Rough figures, taken from calculations and perturbed at random

1. alpha-Al2O3 in R-3c, C in place of one O atom paired with Hf at an Al site: approximate HSE06 (remark: C_O–Hf_Al(+7) may not be converged; the host may rearrange around C_O–Hf_Al(+7); C_O(+6) may not be converged) binding energy for C_O(+6) + Hf_Al(+1) → C_O–Hf_Al(+7) -1.59 eV